# Machine-learning estimates for real and hypothetical materials

We ran ML-r2SCAN on the a-SiO2/a-HfO2 interface with Pb–Mo oxide interlayer (cation ratio 50:50) (remark: a learned potential made the glass; this method failed a lab check; the HfO2 is largely crystalline) and found that its threshold shift is -0.608 V.

We ran ML-HSE06 on titanium at the aluminum position (Ti_Al) in monoclinic Al2CoCr3Ga2S12 (C2/c) (remark: further charges may be stable) and found that its transition level above valence band (+1/0) is 0.94 eV.

When Pmmn RuB2(110) on P63/mmc Ru(0001), fit 4 is calculated with ML-r2SCAN+rVV10 (remark: this method failed a lab check), the work of separation is 4.79 J/m².

When a PrH2(111) (Fm-3m)/SnO(001) (P4/nmm) Schottky contact is calculated with ML-r2SCAN+rVV10 with HSE06 band edges (remark: this method failed a lab check; 4f levels left out), the electron barrier is -0.34 eV.

When tetragonal Co2PaSb2Zr (P-4m2) is calculated with ML-r2SCAN+rVV10, the plasma frequency is 2.51 eV.

We ran ML-r2SCAN on the (1 0 0) facet of tetragonal MnMoO8Pa2 (I-4m2) (from the bulk band edges) and found that its ionization energy is 5.01 eV.

When a-Ga0.51Si0.29Sc0.2O1.65 is calculated with ML-r2SCAN+rVV10 (remark: a learned potential made the glass), the formation energy is -2.63 eV/atom.

When monoclinic BeGaO4Y (C2/c) is calculated with an ML model of an optimally tuned hybrid with spin-orbit coupling, the estimated band gap is 6.55 eV.

We ran ML-RPBE on the (100) surface of Sc4BiSe2 (Cmcm) and found that its adsorption energy of N by RPBE is -2.33 eV.

When an oxygen interstitial (O_i) in monoclinic O6Sr5Zn (C2/m) is calculated with ML-r2SCAN with HSE06 band edges (remark: further charges may be stable), the transition level above valence band (+1/0) is 0.75 eV.

We ran ML-r2SCAN+U on trigonal CaCu2K4O4 (P-31m) (remark: without LO-TO splitting) and found that its highest zone-center phonon is 669 cm⁻¹.

When tetragonal BaCaFSb (P4/nmm) is calculated with ML-r2SCAN, the electronic permittivity by r2SCAN is 6.11.

When amorphous Sc75Y14Ta11 oxynitride with 33% N is calculated with an ML model of a learned potential, the density is 4.69 g/cm³.

We ran ML-r2SCAN+U on LiMnO(TaO4) (Aea2) and found that its hole mass is 2.88 m_e.

We ran ML-HSE06 on BiTeF (P3m1) and found that its electronic permittivity is 10.0.

When hexagonal C5Ge2Ta3Ti4 (P6_222) is calculated with ML-r2SCAN, the mean linear thermal expansion at 300 K is 6.5 ppm/K.

We ran an ML model of the study of adsorption in HSE06 (starting from r2SCAN's structures) on the (0001) facet of hexagonal C2Mo2ScSn2 (P6_3/mmc) and found that its adsorption energy of O by HSE06 is 1.05 eV.

We ran ML-r2SCAN on 3C-SiC(110) contacted by TaV2 and found that its interface energy is 1.42 J/m².

When hexagonal AgBiCu3La3S10Sn (P6_3) is calculated with ML-HSE06, the electronic permittivity is 7.42.

When a TiSe(10-10) (P6_3/mmc)/AlSb(110) (F-43m) Schottky contact is calculated with ML-r2SCAN+rVV10 with HSE06 band edges (remark: this method failed a lab check), the electron barrier is 0.99 eV.

We ran ML-r2SCAN on orthorhombic Cr3InN (Cmc2_1) and found that its plasma frequency is 1.81 eV.

When Ba2GaTe4 (P-1) is calculated with ML-r2SCAN+rVV10, the electron effective mass is 0.57 electron masses.

We ran ML-r2SCAN on the (1 1 0) facet of tetragonal Be4MgTe8Zn3 (P-4) and found that its surface energy is 0.36 J/m².

We ran ML-r2SCAN with HSE06 band edges on a vacancy on the oxygen sublattice (V_O) in monoclinic Ni4O5Zn (C2/m) (defect formation energy minimized over growth conditions) (remark: further charges may be stable) and found that its formation energy with Fermi level in mid gap is 1.88 eV.

We ran ML-HSE06 on trigonal S16Ti8Zn (P-3m1) and found that its estimated band gap is 0.00 eV.

We ran ML-r2SCAN on orthorhombic La3Rh (Pnma) and found that its estimated band gap is 0.00 eV.

When Ca27Ti2Fe8SnO41 (P21/c) is calculated with ML-r2SCAN+U, the bulk modulus is 125 GPa.

When a-Si0.54Al0.33Sc0.13O1.77 is calculated with ML-r2SCAN (remark: a learned potential made the glass), the estimated gap with tail states is 4.33 eV.

We ran ML-r2SCAN on Ga2AsP(001) contacted by IrO2 and found that its interface energy is -1.63 J/m².

We ran ML-HSE06 on Ba3Fe2O6 (R-3) and found that its estimated band gap is 3.92 eV.

We ran ML-r2SCAN+rVV10 with HSE06 band edges on a film of Pt(111) on CeO2(110) and found that its electron barrier is 1.20 eV.

We ran ML-r2SCAN+rVV10 with HSE06 band edges on the MoS2(0001) (P6_3/mmc)/Cu2O(110) (Pn-3m) interface and found that its valence offset (film less substrate) is -0.31 eV.